1. monoclinic H2HgAs2 [C2/m]: ML-r2SCAN+rVV10 formation energy from the elements 0.0 eV per atom
2. hexagonal Lu9Ga24Fe9CoSb3Pd3 [P-62m]: ML-DFT (r2SCAN) formation energy from the elements -0.4 eV per atom
3. monoclinic RbBaSn2I5Cl2 [P21/m]: ML-r2SCAN+rVV10 formation energy from the elements -1.4 eV per atom
4. monoclinic Pb7Cu16NbO32 [C2]: ML-r2SCAN+U formation energy from the elements -1.0 eV per atom
5. monoclinic RbTi3N4 [P21/c]: ML-DFT (r2SCAN) formation energy from the elements -1.5 eV per atom
6. monoclinic Ce3AcY2Te6 [C2/m]: ML-r2SCAN+rVV10 formation energy from the elements -1.7 eV per atom
7. tetragonal Ca2Bi2O5 [I-4]: ML-r2SCAN+rVV10 formation energy from the elements -2.1 eV per atom
8. trigonal FeSr [P-3m1]: ML-DFT (r2SCAN) formation energy from the elements 0.2 eV per atom
9. Sc3AuAl [Pm-3m]: ML-DFT (r2SCAN) formation energy from the elements -0.5 eV per atom
10. triclinic RaScNbAuNO3 [P1]: ML-r2SCANh formation energy from the elements -2.5 eV per atom
11. orthorhombic Sr3Ga3Sn2 [Cmcm]: ML-DFT (r2SCAN) formation energy from the elements -0.6 eV per atom
12. Ir2NbGe [Fm-3m]: ML-DFT (r2SCAN) formation energy from the elements -0.2 eV per atom
13. monoclinic Ni3Rh3As8 [C2/m]: ML-r2SCAN+rVV10 formation energy from the elements -0.4 eV per atom
14. orthorhombic CaAu4Fe8Si [Cmmm]: ML-DFT (r2SCAN) formation energy from the elements -0.1 eV per atom
15. rhombohedral Ba3Ir7In2 [R-3m]: ML-DFT (r2SCAN) formation energy from the elements -0.3 eV per atom
16. MnFeO2 [I41cd]: ML-r2SCAN+U formation energy from the elements -1.6 eV per atom